The (101) surface of KW3S3 in Pnma was studied in ML-r2SCAN+rVV10, where its surface energy equals 0.44 J/m2.
Within ML-r2SCAN+rVV10, the (010) facet of Ca<sub>5</sub>Ga<sub>2</sub>P<sub>6</sub> in No. 55 is found to have a surface energy of 1.07 J/m2.
The (11-3) surface of Ho2MgTiO6 in P21/c was studied in ML-r²SCAN, where its surface energy equals 1.44 J/m2.
Within ML-r2SCAN+rVV10, the (010) facet of Sc<sub>14</sub>Te<sub>3</sub>Rh<sub>4</sub>Se in No. 13 is found to have a surface energy of 1.07 J/m2.